A fitted model's guesses for possibly hypothetical materials.

We ran ML-r2SCAN+rVV10 with HSE06 band edges on the CuZn(110)–yttrium tantalate (010) interface and found that its Ec − EF at the interface is 1.19 eV.

We ran ML-r2SCAN with HSE06's shift on Zr26.8La11.5O43.2N18.5 glass (remark: a learned potential made the glass; this method failed a lab check) and found that its estimated Tauc gap energy ET is 3.37 eV.